Machine-learning estimates, not calculations

ML-HSE06 predicts that Y_int carrying total charge +1 in bulk 2H-MoS2 has an activation energy for migration of 1.55 eV.